Compound	Method	Remark	Effective work function [eV]
La3Al on amorphous ZrO2	ML-r2SCAN meta-GGA	a learned potential made the glass; this method failed a lab check	3.57
CdNb/a-HfO2 interface	ML-r2SCAN meta-GGA	a learned potential made the glass; this method failed a lab check	3.72